Approximate values from a learned model for possibly hypothetical materials

When the (0001) surface of Sr5Ta4O15 [P-3m1] is calculated with ML-r²SCAN, the ionization potential is 5.38 eV.
We ran ML-HSEsol on K16TbBi7Cl40 [Cm] and found that its E_f is -1.73 eV atom⁻¹.
We ran ML-r²SCAN on BaSrRh2In4 [Amm2] and found that its predicted energy gap is 0.00 eV.
We ran ML-r²SCAN, quasi-harmonic to first order on V4Al3 [C2/m] and found that its αV/3 at 300 K (r2SCAN) is 9.7 ×10⁻⁶ K⁻¹.
We ran ML-r²SCAN on MgPdTeO6 [P312] and found that its predicted energy gap is 2.07 eV.
When AuGaSe2 [I-42m] is calculated with ML-r²SCAN+rVV10 (remark: without LO-TO splitting), the highest Γ-point phonon frequency is 270 cm⁻¹.
When a solid solution of mercury in copper at a temperature of 600 K is calculated with ML-r²SCAN, the GB segregation free energy is -0.53 eV.
When KLi2NbS4 [I-42m] is calculated with ML-HSE06, the predicted energy gap is 3.04 eV.
When LiPdScF6 [P-31c] is calculated with ML-HSE06, the predicted energy gap is 4.52 eV.
When P6_3/mmc K3P(0001) with a P4_2/m PdS(110) overlayer is calculated with ML-r²SCAN+rVV10 with HSE06 band edges, the valence band offset ΔEv (positive if lower in K3P) is -0.52 eV.
When the junction between AlP0.0625As0.9375 and Al0.75In0.25As, (110) orientation, at the in-plane lattice constant of Ge is calculated with ML-HSE06 + SOC (remark: this method failed a lab check), the valence band offset ΔEv (positive if lower in In0.25Al0.75As) is -0.30 eV.
We ran ML-r²SCAN+rVV10 with HSE06 band edges on the Ta2Se–monolayer ZrNCl interface (remark: this method failed a lab check) and found that its electron barrier height is 0.16 eV.
When Ca2OCl2 [C2/c] is calculated with ML-r²SCAN, the electronic contribution to the dielectric constant from r2SCAN is 3.01.
When a largely disordered Cd3Ta/amorphous Al2O3 stack, with 7 O/nm² at the interface is calculated with ML-r²SCAN (remark: a learned potential made the glass), the W_sep (unrelaxed) is 2.64 J m-2.
We ran ML-r²SCAN on a (211)-oriented surface of TiSb2 [I4/mcm] and found that its work function is 4.49 eV.
We ran ML-r²SCAN, quasi-harmonic to first order on ScGaO3 [P1] and found that its αV/3 at 300 K (r2SCAN) is 6.1 ×10⁻⁶ K⁻¹.
We ran ML-r²SCAN, quasi-harmonic to first order on Ca2ZnTeSeS [Cmc21] and found that its αV/3 at 300 K (r2SCAN) is 14.3 ×10⁻⁶ K⁻¹.
We ran ML-r²SCAN on Ge and In on each other's sites in CaGeInF7 [C2/c] (charge: 0) and found that its E_f (close antisite pair) is 0.77 eV.
When Pu2Pa5Mn4Al8Ga [P4/mmm] is calculated with ML-r²SCAN, the E_f is -0.30 eV atom⁻¹.
We ran ML-r²SCAN on CoPd5Cu4 [P4/mmm] and found that its ωp is 5.55 eV.
We ran ML-r²SCAN+rVV10 on AlHfSiOx glass (Al:Hf:Si = 48:39:13) (remark: a learned potential made the glass) and found that its Young's modulus of elasticity is 139 GPa.
We ran ML-r²SCAN+rVV10 on Fr2Ag3Br3Cl2 [Cccm] and found that its E_f is -1.18 eV atom⁻¹.
We ran ML-r²SCAN+rVV10 on Pna21 ZnCl2(010) on Pbcn CaB2O4(001) (remark: this method failed a lab check) and found that its work of separation per unit area is 0.57 J m-2.
We ran ML-r²SCAN+D3 on Si–Te–Se glass (25 at.% Si, 53 at.% Te and 22 at.% Se) (remark: a learned potential made the glass) and found that its formation energy per atom (ΔEf) is -0.08 eV atom⁻¹.
When Nb(110) bonded to SrMoO4(001) is calculated with ML-r²SCAN+rVV10 (remark: this method failed a lab check), the interface separation energy is 1.94 J m-2.
We ran ML-r²SCAN+rVV10 on the Fd-3m Ag2MoO4(110)/P4/nmm AgLaOS(001) interface (remark: this method failed a lab check) and found that its work of separation per unit area is 1.07 J m-2.
We ran ML-r²SCAN on zirconium titanium hafnium oxide glass (Zr0.63Ti0.3Hf0.07O2) (remark: a learned potential made the glass) and found that its zero-frequency dielectric constant is 25.0.
When the (11-20) surface of Ca2NiTeO6 [R-3m] is calculated with ML-r²SCAN+U, the surface energy γ is 1.11 J m-2.
We ran ML-r²SCAN on a (001)-oriented surface of CaIrIn6 [P4/mmm] and found that its surface energy γ is 0.73 J m-2.
We ran ML-r²SCAN with HSE06 band edges on a Mg dopant on an In site (Mg_In) in InPO4 [Cmcm] (remark: further charges may be stable) and found that its acceptor ionization energy (-/0) is 1.44 eV.
We ran ML-r²SCAN+rVV10 on Im-3m Mo(100) on Pmc21 InGaN2(010) [wurtzite (10-10)] (remark: this method failed a lab check) and found that its work of separation per unit area is 3.25 J m-2.
We ran ML-r²SCAN on FB3H8 [Cmcm] and found that its CBM effective mass is 1.00 mₑ.